Approximate values: calculated results with some random noise added.

The approximate hybrid DFT (HSE06) prediction for the transition level above valence band (+2/+1) of Mg on Si's site next to P on Si's site in alpha-quartz SiO2 (P3221) (remark: the host may rearrange around Mg_Si–P_Si(+2); the host may rearrange around Mg_Si–P_Si(+1)) is about 0.93 eV.
Going by approximate r²SCAN+rVV10 with HSE06 band edges, the conduction offset (film less substrate) for cubic carbon (110) on half-Heusler lithium zinc nitride (110) should be about 4.44 eV.
Modelling interstitial boron (B$_\text{i}$) diffusion in diamond-cubic carbon (singly negative, unpaired electrons: 2) with approximate DFT (r2SCAN), one finds that the migration barrier (in all three dimensions) is 4.14 eV.
In the case of Al- or Ga-site Mn at the AlAs-on-GaAs(001) interface (2D concentration of 1.56×10¹⁴ atoms per cm²), the segregation energy (from the interior of GaAs) from approximate hybrid DFT (HSE06) is about 0.01 eV.
The approximate DFT (r2SCAN) prediction for the unrelaxed work of separation of the a-HfO$_2$–FeZr interface (remark: a learned potential made the glass) is 3.51 J/m².
The table lists the approximate hybrid DFT (HSE06) metastable transition level below conduction band (-1/-2) for a fluorine interstitial defect adjacent to hafnium-site barium (F$_\text{i}$–Ba$_\text{Hf}$) in m-hafnia (remark: Ba_Hf–F_i can rearrange into a lower defect) as 2.75 eV.
The electron barrier from the first layer into the second obtained with approximate HSE06 + spin-orbit coupling for the junction between AlAs$_{1-x}$Sb$_x$ (x = 0.5) and In$_{0.5}$Al$_{0.375}$Ga$_{0.125}$As, coherently strained to (001)-oriented InP is -0.62 eV.
As for interstitial H next to interstitial H in 2H-WS2 (P63/mmc), the binding energy (positive if they attract) (between neutral defects) with approximate hybrid DFT (HSE06) comes out at 2.85 eV.
